Neural-network predictions for materials that may not exist (not first-principles results):

| Compound | Space group | Method | Mean field temperature [K] |
|---|---|---|---|
| C1 Co1 Cu1 Pb2 | C2 | ML-r²SCAN | 387 |
| F6 In1 Ir1 | R-3 | ML-r²SCAN | 4.0 |